ML estimates for materials that may not exist (not calculations)

monoclinic UCoRu3Rh13 (C2/m, #12)
functional: ML-r²SCAN
estimated VBM–CBM gap: 0.00 eV

monoclinic Ta2SeSO11 (C2, #5)
functional: ML-r²SCAN+rVV10
remark: without LO-TO splitting
top zone-centre optical mode: 1166 cm^-1

Mo in the Co matrix (T = 700 K)
functional: ML-r²SCAN
ΔG_seg at grain boundaries: -0.28 eV

orthorhombic RaSrSiO4 (Pnma, #62)
functional: ML-HSE06
estimated VBM–CBM gap: 5.99 eV

Ca(111) bonded to layered boron nitride-structured BN(0001)
functional: ML-r²SCAN+rVV10
remark: this method failed a lab check
W_sep: 0.28 J/m²

orthorhombic Gd2HfS5(110) surface (Pnma, #62), from the bulk band edges
functional: ML-r²SCAN
ionisation energy: 5.73 eV

Rb3AlO3 (R3)
functional: ML-r²SCANh
static dielectric constant κ: 8.1

SnV/a-Al2O3 interface, interfacial oxygen 7 nm⁻²
functional: ML-r²SCAN
remark: a learned potential made the glass; this method failed a lab check
gate electrode EWF: 4.83 eV

amorphous B40Fe52W8
functional: ML-r²SCAN
remark: a learned potential made the glass
formation energy relative to the pure elements: 0.00 eV per atom

amorphous Hf0.67Nb0.2La0.13O2.035
functional: ML-r²SCAN with HSE06's shift
remark: a learned potential made the glass; this method failed a lab check
estimated Tauc gap energy ET: 4.50 eV

orthorhombic Mg2SiSe4 (Pnma, #62)
functional: ML-r²SCAN
compression modulus: 49.5 GPa

amorphous As21Ga14Si17S37Te11
functional: an ML model of a learned potential
mass per unit volume: 3.28 g/cm3

monoclinic Na2CeAc2S6 (C2/m, #12)
functional: ML-r²SCAN+rVV10
hole effective mass: 2.29 m_e

orthorhombic Ba7MgMn6VF39 (Pbcn, #60)
functional: ML-r²SCAN+U
hole effective mass: 26.6 m_e

Sb2Se3(101) [Pnma] on Sr3V2O8(01-12) [R-3m]
functional: ML-r²SCAN+rVV10 with HSE06 band edges
band offset VBM(Sb2Se3) − VBM(Sr3V2O8): 2.33 eV

amorphous Si0.53B0.3Ti0.17O1.85
functional: ML-r²SCAN with HSE06's shift
remark: a learned potential made the glass; this method failed a lab check
estimated Tauc gap energy ET: 5.00 eV